Estimated by a model fitted to DFT

1. Pm-3m SrMg(111) on Pbcn W2C(101): ML-estimated r²SCAN+rVV10 work of separation 2.89 J/m²